Estimates, from a fitted model

Columns: ML-estimated bulk modulus K [GPa]; ML-estimated formation enthalpy per atom [eV/atom]; ML-estimated Debye temperature θ_D [kelvin]; ML-estimated melting point T_m [K]
Mg0.08Mn0.92O | 148, -2.1, 517, 1896
Cu0.97Co0.03BiF5 | 37.6, -2.2, 260, 853
FeP2O4 (P42/mbc) | 56, -1.9, 408, 968
Sr1.01In0.01Si0.9408Sn1.01Ge0.0392O5 | 112, -2.8, 460, 1877
Al2SiO4(OH)2 | 117, -2.8, 806, 1333
Fe3Te | 83, -0.01, 242, 1240
SrSi0.08Ge0.92O3 | 126, -2.7, 505, 1713
Ni15Si4 | 207, -0.39, 423, 1499
Lu8O3 (R-3m) | 90, -1.7, 246, 2084
SrAl0.92Fe0.08F5 | 60, -4.0, 405, 1096
Ca3Ce3GeO11 | 126, -3.3, 447, 1896
CoMg2O5 | 129, -2.0, 608, 1474
FeN3 | 65, 0.48, 447, 776
Cs0.02Rb1.98H2CrOCl5 | 17.6, -1.6, 195, 645
YbMn2Al2 | 76, -0.31, 342, 1377
CdNaNi2F7 | 79, -2.4, 381, 1280
LaCr4Al8 | 102, -0.26, 473, 1619
Cu2P3 | 95, -0.17, 383, 1018
CoFe0.1GeMn0.9 | 127, -0.25, 383, 1283
Fe85Ge15 | 144, -0.07, 384, 1445
MgEu2As2 | 49.5, -1.3, 250, 1633
Ba2.25Sr0.75MoNbO8.5 (R-3m) | 75, -3.0, 339, 1725
ErTeRe | 91, -0.68, 203, 2169
Ni2C | 218, 0.07, 448, 1393
Ni4O | 181, -0.32, 381, 1445
Ni0.558Cu0.372S (P63/mmc) | 94, -0.42, 304, 1119
CuTcO3 | 146, -1.3, 389, 1238
O7Ru2Dy2 (Fd-3m) | 199, -2.5, 469, 2033
Cs3La2Sn6 | 21.2, -0.54, 141, 1099
Al2Cu2O5 | 149, -2.3, 577, 1802
Na9SrTiSb5 | 25.6, -0.62, 220, 1015
TaTiAlC3 | 235, -0.65, 626, 2541